Surrogate-model predictions

compound & functional & remark & ideal work of separation [J m-2] \\
\hline
cubic LuMg(111)/hexagonal NiAs(10$\bar{1}$0) junction & ML-r²SCAN+rVV10 & - & 3.54 \\
interface between Ce(001) and YTaO$_4$(010) & ML-r²SCAN+rVV10 & this method failed a lab check: a work of adhesion's change between two substrates & 1.4 \\
hexagonal LiPd(10$\bar{1}$0)/double perovskite Ca$_3$WO$_6$(010) junction & ML-r²SCAN+rVV10 & this method failed a lab check: work of separation & 1.54 \\
Fm-3m NdSb(100) on P4/mmm NbRu(101) & ML-r²SCAN+rVV10 & - & 2.42 \\
Fm-3m Ag(100) on C2 Ni5Ge3(100) & ML-r²SCAN+rVV10 & - & 2.39 \\
hexagonal Tc(10$\bar{1}$1)/tetragonal TiAl(110) junction & ML-r²SCAN+rVV10 & - & 4.81 \\
cubic Ni$_3$Ge(111)/cubic CdSe(100) junction & ML-r²SCAN+rVV10 & this method failed a lab check: work of separation & 1.74 \\
hexagonal PtSb(10$\bar{1}$0)/cubic ScAl$_3$(110) junction & ML-r²SCAN+rVV10 & - & 2.31 \\
fcc Ag(111)/orthorhombic CrSBr(001) junction & ML-r²SCAN+rVV10 & this method failed a lab check: work of separation & 0.35 \\
trigonal BaMg$_2$Sb$_2$(0001)/cubic ZnSe(111)A junction & ML-r²SCAN+rVV10 & - & 0.77 \\
hexagonal Hf(0001)/hexagonal InGaO$_3$(0001) junction & ML-r²SCAN+rVV10 & this method failed a lab check: work of separation & 4.56 \\
pyrochlore La$_2$Zr$_2$O$_7$(110)/orthorhombic Rb$_2$S$_3$(100) junction & ML-r²SCAN+rVV10 & - & 0.52 \\
MAX-phase Ti$_2$GaN(0001)/bcc Mo(110) junction & ML-r²SCAN+rVV10 & - & 5.73 \\
tetragonal CoSn$_2$(100)/fcc Pd(111) junction & ML-r²SCAN+rVV10 & - & 2.9 \\
P6/mmm YGa2(0001) on Pm-3m ScPd3(111) & ML-r²SCAN+rVV10 & - & 2.95 \\
I41md NbP(101) on F-43m HfPdSn(100) & ML-r²SCAN+rVV10 & this method failed a lab check: work of separation & 2.86 \\